# Approximate values from a learned model (not first-principles results)

VMn7C2 in #123 by ML-PBEsol -> unsigned degree of spin polarisation at E_F 9.6 %